Task: estimate the ML-r2SCAN result for Zr15Zn13Cu48Mo2 (space group P-43m).
Answer: ε″ (interband, 1.25 eV) 40.6

Task: estimate the ML-r2SCAN result for Zr$_3$Ni$_2$Sn$_2$Mo (space group #20).
Answer: ε″ (interband, 1.25 eV) 26.7

Q: What does ML-r2SCAN give for EuIr$_2$Zn (space group #194)?
A: The ε″ (interband, 1.25 eV) is 32.4.

Q: What does ML-r2SCAN give for Y3MgIr2 (space group P-62m)?
A: The ε″ (interband, 1.25 eV) is 29.7.

Task: estimate the ML-r2SCAN result for Y$_3$Al$_4$Sn$_2$ (space group #12).
Answer: ε″ (interband, 1.25 eV) 28.1

Task: estimate the ML-r2SCAN result for AgAlRhSe$_4$ (space group #74).
Answer: ε″ (interband, 1.25 eV) 5.62

Task: estimate the ML-r2SCAN result for Na$_3$Ga$_5$Pd$_9$Rh$_2$ (space group #12).
Answer: ε″ (interband, 1.25 eV) 31.2

Q: What does ML-r2SCAN give for VInRu$_2$ (space group #123)?
A: The ε″ (interband, 1.25 eV) is 31.0.

Task: estimate the ML-r2SCAN result for Ba$_3$Zr$_3$Ag$_{10}$Pd$_5$Rh$_3$ (space group #216).
Answer: ε″ (interband, 1.25 eV) 27.3

Q: What does ML-r2SCAN give for Y$_9$Hf$_8$Mg$_8$Au$_3$ (space group #65)?
A: The ε″ (interband, 1.25 eV) is 33.1.

Task: estimate the ML-r2SCAN+U result for Na$_7$La$_4$Fe$_{14}$Ni$_3$O$_{38}$ (space group #160).
Answer: ε″ (interband, 1.25 eV) 3.68

Q: What does ML-r2SCAN give for La$_2$IrZn (space group #11)?
A: The ε″ (interband, 1.25 eV) is 27.4.